Mg3Al2 (P42/mnm) by ML-DFT-r2SCAN → elastic constant C13 36 GPa